Machine-learning estimates, not calculations

Pm-3m BaMoO3(111) on Fm-3m Ag(110) | estimated r²SCAN+rVV10 | ideal work of separation 1.82 J/m²
rhodium monotelluride (10-10) on top of platinum monogermanide (001) | estimated r²SCAN+rVV10 | ideal work of separation 1.14 J/m²
PdCoO₂ (0001) on top of tetraindium triselenide (010) | estimated r²SCAN+rVV10 (remark: this method failed a lab check: work of separation) | ideal work of separation 1.48 J/m²
Pm-3n V3Sn(110) on Fd-3m LiZn(110) | estimated r²SCAN+rVV10 | ideal work of separation 2.94 J/m²
P63/mmc Nb2GaC(0001) on P42/mnm Ti2N(110) | estimated r²SCAN+rVV10 | ideal work of separation 4.16 J/m²
NiMnSb (111) on top of erbium oxyselenide (0001) | estimated r²SCAN+rVV10 (remark: this method failed a lab check: work of separation) | ideal work of separation 1.91 J/m²
Immm V3B4(112) on Pnma NiSi(001) | estimated r²SCAN+rVV10 | ideal work of separation 3.28 J/m²
iridium (110) on top of lanthanum oxytelluride (102) | estimated r²SCAN+rVV10 (remark: this method failed a lab check: work of separation) | ideal work of separation 1.62 J/m²
film of titanium nitride (001) on calcium zirconate (001) (orthorhombic perovskite structure) | estimated r²SCAN+rVV10 (remark: this method failed a lab check: a work of adhesion's change between two substrates) | ideal work of separation 1.25 J/m²
TbZn (111) on top of KInTe₂ (100) | estimated r²SCAN+rVV10 (remark: this method failed a lab check: work of separation) | ideal work of separation 1.82 J/m²
Pm-3m LaMg(100) on P63/mmc Ti(10-11) | estimated r²SCAN+rVV10 | ideal work of separation 2.3 J/m²
zirconium nitride (100) on top of palladium monotelluride (10-10) | estimated r²SCAN+rVV10 | ideal work of separation 1.35 J/m²
platinum silicide (100) on top of Mo₂GaC (0001) | estimated r²SCAN+rVV10 | ideal work of separation 4.26 J/m²
Ni₂In₃ (01-11) on top of tantalum arsenide (001) | estimated r²SCAN+rVV10 | ideal work of separation 2.97 J/m²
Pm-3m TiRu(100) on Pnnm RuAs2(001) | estimated r²SCAN+rVV10 (remark: this method failed a lab check: work of separation) | ideal work of separation 3.75 J/m²
tungsten diboride (10-12) on top of BiTi₈O₇ (010) | estimated r²SCAN+rVV10 | ideal work of separation 2.49 J/m²
TiGa₃ (101) on top of rhenium (0001) | estimated r²SCAN+rVV10 | ideal work of separation 4.08 J/m²
TiAl(101) on Ga2O3(11−20) (corundum structure) | estimated r²SCAN+rVV10 (remark: this method failed a lab check: a work of adhesion's change between two substrates) | ideal work of separation 2.62 J/m²
R-3m Ti5Al2C3(0001) on P-6m2 LiPd(0001) | estimated r²SCAN+rVV10 | ideal work of separation 4.46 J/m²
tricalcium tungstate (001) on top of hexagonal copper aluminum oxide (10-10) | estimated r²SCAN+rVV10 | ideal work of separation 0.76 J/m²
film of zirconium (0001) on aluminum nitride (10−10) (wurtzite structure) | estimated r²SCAN+rVV10 (remark: this method failed its lab check) | ideal work of separation 2.88 J/m²
titanium carbide (100) on top of lithium phosphide (0001) | estimated r²SCAN+rVV10 (remark: this method failed a lab check: work of separation) | ideal work of separation 0.73 J/m²
LiTl (110) on top of platinum (111) | estimated r²SCAN+rVV10 | ideal work of separation 3.16 J/m²
lithium iodide (100) on top of rubidium bromide (100) | estimated r²SCAN+rVV10 | ideal work of separation 0.2 J/m²